Surrogate-model predictions

- film of Ni$_2$Si(001) on ScGe(010): surrogate r2SCAN+rVV10 work of separation 3.1 J m-2
- film of Nb$_6$C$_5$(110) on HoRh(111): surrogate r2SCAN+rVV10 work of separation 3.96 J m-2